Predictions of a model fitted to DFT for known or invented materials (not first-principles results)

ML-hybrid DFT (HSE06) gives CaBa₄S₅ (Amm2) an optical permittivity ε_opt of 4.32.
ML-r2SCAN+U predicts that the (001) facet of Ba₃CaRh₂O₉ (C2/c) (from the bulk band edges) has an ionisation energy of 3.41 eV.
ML-DFT (r2SCAN) gives La6Ga2In (Cmmm) an estimated band gap E_g of 0.00 eV.
ML-r2SCAN+rVV10 gives MnMoO4 (P-1) an estimated band gap E_g of 1.68 eV.